Values estimated by a neural network for materials that may not exist:

ML-HSE run on BeZnFe4Sn2S12 [R3] finished: estimated SOC-corrected band gap = 1.44 eV
ML-r²SCAN run on V4WIr5 [P4/mmm] finished: Im ε_inter at ħω = 3 eV = 28.0
ML-r²SCAN run on Y9Zn4Si8Ni12 [P-3] finished: stiffness matrix element C44 = 60.7 GPa
ML-r²SCAN+rVV10 run on BaPtCuBi2 [P4/nmm] finished: imaginary permittivity ε″ at 633 nm = 11.8
ML-r²SCAN run on Zn4Zr4Cr [I4/mmm] finished: stiffness matrix element C66 = 29.2 GPa
ML-r²SCAN run on LaInAl [C2/m] finished: Im ε_inter at ħω = 0.5 eV = 42.4
ML-r²SCAN with HSE06 band edges run on YPd3/GaN(0001) contact (remark: this method failed a lab check) finished: barrier height ΦBp = 1.98 eV
ML-HSE run on MnV2TeO7 [P-1] finished: birefringence = 0.168
ML-r²SCAN+rVV10 run on TiO(SeO3) [P21/c] finished: energy separation ΔE to the next valence band = 0.010 eV
ML-r²SCAN run on Mg3PdHf3Ge2 [Immm] finished: Im ε_inter at ħω = 5 eV = 9.3
ML-r²SCAN run on VPdPtAu [P4mm] finished: colour parameter L* = 82.5
ML-r²SCAN run on Sr2InSnO6 [P21/c] finished: ρ = 6.05 g/cm3